Surrogate-model predictions for materials that may not exist

Formula	Space group	System	Theory	Surface energy [J/m²]
CsPb2BiO6	C2/m	(31-1) surface	ML-r²SCAN	0.3